Zn2Mo [Imm2] / ML-r2SCAN meta-GGA / unscreened plasma energy of free electrons: 3.59 eV
Ni2LaGeP [I4mm] / ML-r2SCAN meta-GGA / unscreened plasma energy of free electrons: 4.55 eV